Predictions of a model fitted to DFT for known or invented materials (not calculations).

cubic LaAlO3(110)/trigonal CaSb2O6(10-12) heterojunction; ML-r²SCAN+rVV10 with HSE06 band edges; ΔE_v (LaAlO3 relative to CaSb2O6): 1.21 eV
Ge2Hf8MnPd (space group P4/mcc, tetragonal); ML-r2SCAN meta-GGA; Drude plasma energy ħΩ_p: 2.28 eV
hexagonal ZnS(10-10) [4H polytype] deposited on SiO2(101) [P4_12_12], lattice match 2; ML-r²SCAN+rVV10 (remark: this method failed a lab check); W_sep: 1.47 J m⁻²
In0.4375Ga0.5625As0.9375Sb0.0625/In0.0625Ga0.9375As on InP(001); ML-HSE06 + spin-orbit coupling (remark: this method failed a lab check); ΔE_v (In0.4375Ga0.5625As0.9375Sb0.0625 relative to In0.0625Ga0.9375As): -0.06 eV
KMnSe3Ti (space group P-1, triclinic); ML-r2SCAN meta-GGA; effective mass of a hole (m*_h): 4.3 m_e
(11-3) Cu3Ge2Sr surface (space group C2/m, monoclinic); an ML model of the study of adsorption in HSE06 (starting from r²SCAN+rVV10's structures); HSE06-calculated hydrogen adsorption energy ΔE_H: -0.32 eV
a-Si0.58Y0.22Ta0.2O1.327N0.442; an ML model of a learned potential; volumetric mass density: 4.40 g/cc
Ca2SiSe4 (space group Pnma), Se vacancy; ML-HSE06 hybrid DFT (remark: further charges may be stable); (0/1-) defect level above the top of the valence band: 3.15 eV
Rh2P contact on ZnO(000-1); ML-r²SCAN with HSE06 band edges (remark: this method failed a lab check); Schottky barrier Φ_n: 0.40 eV
Cu13S16Si3Ta (space group P-43n, cubic), 300 K; ML-r2SCAN meta-GGA; phonon thermal conductivity of the isotopically pure crystal: 2.62 W/(m K)
a-Hf0.8Ba0.2O1.8 on GaN; ML-r²SCAN with hybrid band edges (remark: a learned potential made the glass; this method failed a lab check); conduction band discontinuity (Hf0.8Ba0.2O1.8 relative to GaN): 1.99 eV
(11-20) Ag2Cd3 surface (space group P-3m1, trigonal); ML-r²SCAN+rVV10; work function Φ: 4.40 eV